GaIn<sub>2</sub>O<sub>5</sub> (space group C2/c, no. 15); ML-r2SCAN+U; bulk modulus: 148 GPa
KMgNiAtO<sub>6</sub> (space group P312, no. 149); ML-r2SCAN+U; bulk modulus: 62 GPa
RbKLi<sub>2</sub>O<sub>2</sub> (space group P2<sub>1</sub>/c, no. 14); ML-r2SCAN+rVV10; bulk modulus: 41.8 GPa
Pb(Ti2H2O4)(Ti2O4)·2H2O (space group C2/c); ML-r2SCAN+rVV10; bulk modulus: 83 GPa
Na<sub>4</sub>Y<sub>3</sub>BiS<sub>8</sub> (space group P-31m, no. 162); ML-r2SCAN+rVV10; bulk modulus: 51.0 GPa
LaSn<sub>3</sub>Si<sub>2</sub> (space group P6/mmm, no. 191); ML-r²SCAN; bulk modulus: 61 GPa
Pd<sub>3</sub>Pt<sub>2</sub>Au<sub>3</sub> (space group Pbcm, no. 57); ML-r²SCAN; bulk modulus: 191 GPa
TaAg<sub>2</sub>PSe<sub>4</sub> (space group R3m, no. 160); ML-r²SCAN; bulk modulus: 45.5 GPa